Estimates, from a fitted model

Columns: ML-estimated static relative permittivity; ML-estimated high-frequency dielectric constant; ML-estimated formation enthalpy per atom [eV/atom]
SrLiBeV3O10, 9.5 3.6 -2.7
NaSr₃DyGe₂O₉, 12.1 3.2 -2.9
Y₀.₁₅Al₀.₈₅N, 12.7 4.5 -1.6
KTaS₃NH₃, 8.1 4.0 -0.80
CuBi2Ga2O7, 19.1 4.6 -1.6
SrSiSnO₅ [C2/c], 14.8 3.2 -2.8
MgZrTa2O7.2Se0.8, 25.1 4.9 -3.1
CoSiTeO6, 9.5 3.5 -1.8